ML-r2SCAN gives the (100) surface of ScCu8 (I4/mmm) a work function of 4.11 eV.
ML-r2SCAN+rVV10 gives a Co₆Ga₅(001) slab (C2/m, #12) a work function of 4.61 eV.
ML-r2SCAN gives a TiTaMo₂(211) slab (Fm-3m, #225) a work function of 3.97 eV.
ML-r2SCAN+rVV10 gives a TlBi₃SbPt₄(312) slab (P4/mmm, #123) a work function of 4.23 eV.